Output of a DFT surrogate for materials that may not exist (not calculations):

* CaScCu2SbO7 (I4_1/a): ML-r²SCAN shifted to the HSE06 gap birefringence at 589 nm 0.089
* Na4CePu3Se8 (R-3m): ML-r²SCAN shifted to the HSE06 gap birefringence at 589 nm 0.30
* CsNaAl2H8 (R-3): ML-r²SCAN shifted to the HSE06 gap birefringence at 589 nm 0.0042
* C5H6N2Se5 (P-1): ML-r²SCAN+rVV10 shifted to the HSE06 gap birefringence at 589 nm 1.13
* Cs7Ce2Y2SbSe11 (Cm): ML-r²SCAN+rVV10 shifted to the HSE06 gap birefringence at 589 nm 0.110
* B2H8Cl6CaNZr (P21/c): ML-r²SCAN+rVV10 shifted to the HSE06 gap birefringence at 589 nm 0.030
* cadmium metaphosphate (P-31m): ML-r²SCAN shifted to the HSE06 gap birefringence at 589 nm 0.033
* NiV2O4(TeO3)2 (P-1): ML-r²SCAN+U shifted to the HSE06 gap birefringence at 589 nm 0.235